# Approximate values from a learned model

the cubic SrF2(110)/rhombohedral Al2O3(01-12) interface was studied in ML-r2SCAN+rVV10 (remark: this method failed a lab check), where its work of separation (WoS) equals 1.05 J m⁻².
Arsenic on the silicon site in TiFeRuSi (F-43m) (in the growth that favours it most) was studied in ML-r2SCAN with HSE06 band edges (remark: further charges may be stable), where its formation energy ΔEf with the Fermi level at the center of the bandgap equals 1.62 eV.
Within ML-r2SCAN, SrLaMgGaO5 (Cm) is found to have a hole effective mass of 1.47 mₑ.
Within ML-r2SCAN+rVV10, a-Ge29As35Se36 (at.%) (remark: a learned potential made the glass) is found to have a formation energy per atom of -0.04 eV atom⁻¹.
Within ML-r2SCAN+rVV10 with HSE06 band edges, the strontium self-interstitial in ordered Sr0.5Ca0.5S (P4/nmm) (in the growth that favours it most) (remark: further charges may be stable) is found to have a formation energy ΔEf with the Fermi level at the center of the bandgap of 2.11 eV.
Within ML-r2SCAN, AlBe on amorphous Al2O3 (remark: a learned potential made the glass) is found to have an unrelaxed work of adhesion of 1.98 J m⁻².
KAl2SbO6 (Cm) was studied in ML-r2SCAN, where its bulk modulus B0 equals 90 GPa.
Within ML-r2SCAN, the (101) surface of ScB (Pnma) is found to have a work function Φ of 2.87 eV.